Task: estimate the ML-r²SCAN+rVV10 result for the (112̄3) Li₂Sr₅F₁₂ surface [No. 166].
Answer: surface energy per unit area 0.5 J m⁻²

Task: estimate the ML-r2SCAN result for Ti₅AuPt₄ [No. 123].
Answer: ΔEf -0.9 eV per atom

Q: What does ML-r²SCAN+rVV10 give for Ba₀.₅₇Hf₀.₃₆Lu₀.₀₇O₁.₃₉₅ glass (remark: a learned potential made the glass)?
A: The E_form is -3.4 eV per atom.

Task: estimate the ML-r2SCAN result for silicon aluminum titanium oxynitride glass (Al/(Si+Al+Ti) = 0.18, Ti/(Si+Al+Ti) = 0.1, N/(N+O) = 0.28) (remark: a learned potential made the glass).
Answer: estimated electronic gap counting tail states 2.2 eV

Q: What does ML-r2SCAN give for low-temperature Mg₂NiH₄?
A: The bulk elastic modulus is 63 GPa.

Task: estimate the ML-r2SCAN result for SrIrGe₃ [No. 194].
Answer: shear modulus 49 GPa

Task: estimate the ML-HSE06 result for amorphous Si50Ti37Sr7Y6 oxide (remark: a learned potential made the glass).
Answer: estimated electronic gap counting tail states 4.5 eV

Task: estimate the ML-r2SCAN result for the (202̄1) LaCo₃Al₂ surface [No. 191].
Answer: work function 3.6 eV

Q: What does ML-r²SCAN+D3 give for Ga₀.₀₉Ge₀.₁₄Se₀.₆₇S₀.₁ glass (remark: a learned potential made the glass)?
A: The E_form is -0.2 eV per atom.

Task: estimate the ML-r²SCAN+rVV10 result for aluminum boron yttrium lanthanum oxynitride glass (B/(Al+B+Y+La) = 0.13, Y/(Al+B+Y+La) = 0.09, La/(Al+B+Y+La) = 0.03, N/(N+O) = 0.65) (remark: a learned potential made the glass).
Answer: tensile modulus 176 GPa

Task: estimate the ML-r2SCAN result for the (010) CaAl₄O₇ surface [No. 63] (from the bulk band edges).
Answer: ionization energy 7.3 eV

Q: What does ML-r2SCAN give for Ca₃Ge₂O₇ [No. 68]?
A: The bulk elastic modulus is 163 GPa.

Task: estimate the ML-DD-RSH-CAM with spin-orbit coupling result for CdSnTeSe [No. 156].
Answer: estimated band-gap energy 1.0 eV

Q: What does ML-r²SCAN+rVV10 give for Sb(0001) on a calcite-structured MgCO₃(101̄4) substrate (remark: this method failed a lab check)?
A: The ideal work of separation (W_sep) is 0.2 J m⁻².

Q: What does ML-r2SCAN give for the (100) Pd₅CuGa₂ surface [No. 123]?
A: The surface energy per unit area is 1.6 J m⁻².

Task: estimate the ML-r2SCAN result for a crystalline ScZr gate on a-ZrO₂ (remark: a learned potential made the glass; this method failed a lab check).
Answer: eWF 3.5 eV

Task: estimate the ML-r2SCAN result for SrPd₂GaMg [No. 129].
Answer: shear modulus 20 GPa

Q: What does ML-r2SCAN give for SrAg₃Ge₂ [No. 12]?
A: The bulk elastic modulus is 67 GPa.

Task: estimate the ML-r2SCAN result for the (0001) Tb₂PdGa₃ surface [No. 194].
Answer: work function 3.0 eV

Q: What does ML-r²SCAN+rVV10 give for the (001) surface of Sr2Au3Hg [Cm]?
A: The surface energy per unit area is 0.8 J m⁻².

Q: What does ML-r²SCAN+rVV10 give for Al₃Sc(111) on a La-ended X1 oxyorthosilicate-structured La₂SiO₅(010) substrate (remark: this method failed a lab check)?
A: The ideal work of separation (W_sep) is 1.0 J m⁻².

Q: What does ML-r²SCAN+rVV10 with HSE06 band edges give for Zr at the Zn position in CsTbZnSe₃ [No. 63] (remark: further charges may be stable; 4f levels left out)?
A: The (0/-) acceptor level above the valence band is 2.8 eV.

Q: What does ML-r²SCAN+rVV10 with HSE06 band edges give for monolayer WSi2N4 on ZrN(100) (remark: this method failed a lab check)?
A: The φBn is 0.0 eV.

Task: estimate the ML-r²SCAN+rVV10 result for Hf₀.₈₄Lu₀.₁₂Al₀.₀₄O₁.₉₂ glass (remark: a learned potential made the glass).
Answer: gravimetric density 9.3 g/cm^3

Task: estimate the ML-r2SCAN result for a largely disordered LaSr gate on a-Al₂O₃ (remark: a learned potential made the glass).
Answer: work of adhesion Wad for rigid separation 3.4 J m⁻²

Task: estimate the ML-r²SCAN+rVV10 with HSE06 band edges result for ZnGa₂Se₄(100)/TiO₂(100) [P4₂/mnm], fit 2.
Answer: valence band step from the substrate to the film 1.7 eV

Q: What does ML-r2SCAN give for the (10-1) surface of Ba4Bi3F17 [P1]?
A: The ionization energy is 7.1 eV.

Task: estimate the ML-r2SCAN result for the Bi–Sc antisite pair in Sc₁₅Bi₈Te₃Pt₄ [No. 87] (charge: 0).
Answer: formation energy of a pair of neighbouring anti-site defects 3.5 eV

Q: What does ML-r²SCAN+rVV10 with HSE06 band edges give for Zr(0001) on a Hf-ended orthorhombic perovskite-structured SrHfO₃(101) substrate?
A: The φBn is 1.6 eV.

Q: What does ML-r2SCAN give for the (111) Fe₆SiB₂ surface [No. 140]?
A: The work function is 4.6 eV.

Task: estimate the ML-PBEsol result for the (112) CoNi₉Ga₂ surface [No. 123].
Answer: work function 5.0 eV

Q: What does ML-r2SCAN give for La₂Pt₃Rh [No. 62]?
A: The plasma energy ħω_p is 2.4 eV.